Machine-learning estimates for known or invented materials

[ML-r²SCAN+rVV10 shifted to the HSE06 gap] CsNdHgTe3 (Cmcm): birefringence Δn at long wavelengths = 0.212
[ML-r²SCAN+rVV10 shifted to the HSE06 gap] NbS2ICl (P-1): birefringence Δn at long wavelengths = 0.247
[ML-r²SCAN shifted to the HSE06 gap] Na4ZnO3 (Cc): birefringence Δn at long wavelengths = 0.045
[ML-r²SCAN shifted to the HSE06 gap] ordered CuIn0.5Ga0.5Se0.5S1.5 (P1): birefringence Δn at long wavelengths = 0.035
[ML-r²SCAN+U shifted to the HSE06 gap] K2Li3FeSe4 (Pnnm): birefringence Δn at long wavelengths = 0.049
[ML-r²SCAN shifted to the HSE06 gap] LuNbO4 (P2_1/c): birefringence Δn at long wavelengths = 0.101
[ML-r²SCAN+U shifted to the HSE06 gap] InVSbF6 (P3): birefringence Δn at long wavelengths = 0.074
[ML-r²SCAN+rVV10 shifted to the HSE06 gap] C10H10PbCl2N2 (P2_1/c): birefringence Δn at long wavelengths = 0.211